Within an ML model of a dielectric-dependent hybrid+SOC, the junction between β-AlxIn1−xGaO3 (x = 0.75) and β-Al1.25In0.25Ga0.5O3 grown on β-Al0.5Ga1.5O3(001) (remark: this method failed a lab check) is found to have an electron barrier from the first layer into the second of 0.23 eV.

Within ML-DFT-r2SCAN, GeLi4O4 (space group Cmcm) is found to have an estimated band gap of 5.11 eV.

Within ML-r²SCAN+rVV10, Br8InNpPb2 (space group P2/m) is found to have a hole mass of 3.16 m_e.

the AlN(000-1)–Fe3Ge interface was studied in ML-r²SCAN with HSE06 band edges (remark: this method failed a lab check), where its electron barrier equals 2.82 eV.